{"formula": "ordered CaTe₀.₂Se₀.₈", "sg": "I4/m", "case": "(130)-oriented surface", "xc": "ML-r2SCAN+rVV10", "E_surf [J/m2]": 0.52}
{"formula": "amorphous Sb15Te63Ge22", "xc": "ML-r2SCAN with HSE06's shift", "remark": "a learned potential made the glass; this method failed a lab check", "estimated Tauc band gap [eV]": 0.53}
{"formula": "GaFe6CuC2", "sg": "C2/c", "case": "C and Fe on each other's sites, charge: 0", "xc": "ML-r2SCAN", "formation energy of a close antisite pair [eV]": 3.93}
{"formula": "Mg₄ZnO₆", "sg": "I4₁/a", "xc": "ML-r2SCAN+U", "effective mass (holes) [mₑ]": 3.8}
{"formula": "Cs₂TcI₆", "sg": "Fm3̄m", "xc": "ML-r2SCAN+rVV10", "remark": "without LO-TO splitting", "maximum zone-center phonon frequency (no LO-TO splitting) [cm⁻¹]": 184}
{"formula": "LaY₂Bi₄Sb₂", "sg": "P6₃/mmc", "xc": "ML-r2SCAN", "electrical resistivity at 300 K [uOhm cm]": 37.6}
{"formula": "amorphous YO₀.₉₁N₀.₃₉/ML tungsten disulfide", "xc": "ML-r2SCAN with hybrid band edges", "remark": "a learned potential made the glass; this method failed a lab check", "CBM of Y₁O₀.₉₁N₀.₃₉ relative to WS₂ [eV]": 2.34}
{"formula": "GaAs₁₋ₓSbₓ (x = 0.6875)–indium phosphide heterointerface grown on Cd₀.₀₆₂₅Mg₀.₉₃₇₅Se(110)", "xc": "ML-HSE06 with spin–orbit coupling", "remark": "this method failed a lab check", "VBM of GaAs₀.₃₁₂₅Sb₀.₆₈₇₅ relative to InP [eV]": 0.98}
{"formula": "Ba₂PbB₆O₁₂", "sg": "R3̄", "case": "(011̄5)-oriented surface", "xc": "ML-r2SCAN", "E_surf [J/m2]": 0.39}
{"formula": "LaScO3/PbSnO3 on K0.5Na0.5Ta0.75Nb0.25O3(001)", "xc": "an ML model of a dielectric-dependent hybrid with spin–orbit coupling", "remark": "this method failed a lab check", "CBM of PbSnO₃ relative to LaScO₃ [eV]": -2.61}
{"formula": "amorphous Hf₀.₅₉Al₀.₃₂Si₀.₀₉O₁.₆₂₈N₀.₁₄₂", "xc": "ML-r2SCAN", "remark": "a learned potential made the glass", "static dielectric constant": 14.9}
{"formula": "Ba₄Ga₆O₁₂Te", "sg": "I4̄3m", "xc": "ML-HSE06", "estimated energy band gap [eV]": 3.12}